Learned estimates of DFT results for materials that may not exist (not calculations).

Calculations on amorphous Ge22Sn9Se69 with ML-r2SCAN with HSE06's shift (remark: a learned potential made the glass; this method failed a lab check) yield an estimated Tauc gap of 1.46 eV.